Output of a DFT surrogate for known or invented materials (not simulated directly)

Task: estimate the ML-r2SCAN meta-GGA result for the MgNbCo2(0001) surface (R3m, No. 160).
Answer: adsorption energy of F by r2SCAN -2.15 eV